Predictions of a model fitted to DFT (not calculations):

With ML-r²SCAN+rVV10, we obtain for gallium platinum oxide (GaPt₃O₈) in No. 166 (remark: probably metallic, and in good metals electrons carry most of the heat) a κL,min of 0.89 W/m-K.
With ML-r²SCAN+rVV10, we obtain for Ag₂La₂TeS₃ in No. 2 a predicted derivative of the band gap with respect to ln V of 0.91 eV.
Calculations on La4Cu3O10 in I4/mmm with ML-r²SCAN+U yield a density of states at the Fermi level of 0.094 per eV per atom.
Calculations on Sr2AlHP4O14 in P-1 with ML-r²SCAN shifted to the HSE06 gap yield a Vd of 89.
Calculations on silver titanium sulfide (AgTiS₂) in No. 164 with ML-r2SCAN meta-GGA yield a Debye temperature TD of 280 K.
Calculations on CePtAl in Pnma with ML-r2SCAN meta-GGA yield a worst-axis resistivity scaling figure of merit ρ0 × λ of 33.5 ×10⁻¹⁶ Ω m².
With ML-r²SCAN+rVV10 with HSE06 band edges, we obtain for Fm-3m KF(100) on P63/mmc MoTe2(0001) an Ec(film) - Ec(substrate) of 4.33 eV.
With ML-r2SCAN meta-GGA, we obtain for the Ti-Re-Zn compound Ti₅Re₄Zn in No. 166 an AU of 0.193.